Estimates, from a fitted model

Slide 4: NiPdFe2O4 at a glance
ML-estimated bulk modulus: 90 GPa